Estimates for ideal, clean interfaces

compound, method, remark, work of separation [J/m2]
trigonal silicon ditelluride (0001) grown on cubic cesium hexafluorogermanate (111), ML-r2SCAN+rVV10, this method failed a lab check: work of separation, 0.16
monoclinic bismuth oxide (101̄) grown on cubic rubidium auride oxide (110), ML-r2SCAN+rVV10, -, 0.81
titanium disilicide (010) (Fddd) grown on cubic rhodium silicide (111), ML-r2SCAN+rVV10, -, 3.75
bcc tantalum(111) grown on hcp thallium(0001), ML-r2SCAN+rVV10, -, 2.28
B2 ErMg(100) grown on cubic ZrRu(100), ML-r2SCAN+rVV10, -, 3.85
CuPd(110) on MgF2(100) (rutile structure), ML-r2SCAN+rVV10, this method failed a lab check: a work of adhesion's change between two substrates, 0.42
cubic scandium trialuminide (111) grown on cubic PtSn₂(111), ML-r2SCAN+rVV10, -, 1.5
monoclinic lanthanum tantalate (100) grown on stannite silver zinc tin sulfide (001), ML-r2SCAN+rVV10, -, 0.74
cubic LaNi₂(110) grown on pyrochlore calcium pyrotantalate (110), ML-r2SCAN+rVV10, this method failed a lab check: work of separation, 1.35
tetragonal titanium trialuminide (112) grown on antiperovskite potassium auride oxide (100), ML-r2SCAN+rVV10, this method failed a lab check: work of separation, 0.93
cubic KHgF₃(110) grown on tetragonal germanium dioxide (110), ML-r2SCAN+rVV10, -, 1.62
cubic YZn(110) grown on orthorhombic indium monosulfide (100), ML-r2SCAN+rVV10, this method failed a lab check: work of separation, 1.93
tetragonal pentamolybdenum trisilicide (100) grown on tetragonal tin dioxide (100), ML-r2SCAN+rVV10, this method failed a lab check: work of separation, 2.92
orthorhombic copper germanium telluride (101) grown on orthorhombic Cu₂SnTe₃(101), ML-r2SCAN+rVV10, -, 0.79
hexagonal molybdenum ditelluride (0001) grown on α-GaGeTe(0001), ML-r2SCAN+rVV10, -, 0.25
P41212 Ti5Si4(001) on P63/mmc Ti(10-10), ML-r2SCAN+rVV10, -, 4.5